BaB2N2 (space group P4/mbm) by ML-DFT-r2SCAN → universal anisotropy index (5G_V/G_R + K_V/K_R − 6) 5.4
ScIr5 (space group Cmmm) by ML-DFT-r2SCAN → universal anisotropy index (5G_V/G_R + K_V/K_R − 6) 0.37
ScInMoO₆ (space group Ima2, #46) by ML-r²SCAN+U → universal anisotropy index (5G_V/G_R + K_V/K_R − 6) 0.50
Ag₁₄AuAl (space group Amm2, #38) by ML-DFT-r2SCAN → universal anisotropy index (5G_V/G_R + K_V/K_R − 6) 0.78
Cu₆AuGa (space group P6̄m2, #187) by ML-DFT-r2SCAN → universal anisotropy index (5G_V/G_R + K_V/K_R − 6) 0.218
CuMgSbSe₃ (space group P2₁/m, #11) by ML-r²SCAN+rVV10 → universal anisotropy index (5G_V/G_R + K_V/K_R − 6) 1.42
Hf₃Mg₂NiB₄ (space group Amm2, #38) by ML-DFT-r2SCAN → universal anisotropy index (5G_V/G_R + K_V/K_R − 6) 0.77
LaAl₅Fe₂₁ (space group P6₃/mmc, #194) by ML-DFT-r2SCAN → universal anisotropy index (5G_V/G_R + K_V/K_R − 6) 0.238
TaMnCo (space group Ama2) by ML-DFT-r2SCAN → universal anisotropy index (5G_V/G_R + K_V/K_R − 6) 0.129
NiZnCa (space group R-3m) by ML-DFT-r2SCAN → universal anisotropy index (5G_V/G_R + K_V/K_R − 6) 1.20
Co₂WGa (space group C2/m, #12) by ML-DFT-r2SCAN → universal anisotropy index (5G_V/G_R + K_V/K_R − 6) 0.97
Hf₂Mn₃Pt₃S₁₀ (space group P3̄1c, #163) by ML-r²SCAN+rVV10 → universal anisotropy index (5G_V/G_R + K_V/K_R − 6) 0.69
NaLiGa2Te4 (space group P1) by ML-r²SCAN+rVV10 → universal anisotropy index (5G_V/G_R + K_V/K_R − 6) 1.52
NaTlCu2As2C4O4 (space group P2/c) by ML-DFT-r2SCAN → universal anisotropy index (5G_V/G_R + K_V/K_R − 6) 2.64
Ba₅SrZn₂Ga₃Ru (space group P6₃/mmc, #194) by ML-DFT-r2SCAN → universal anisotropy index (5G_V/G_R + K_V/K_R − 6) 0.36
Co₂NiRh₅ (space group I4/mmm, #139) by ML-DFT-r2SCAN → universal anisotropy index (5G_V/G_R + K_V/K_R − 6) 0.70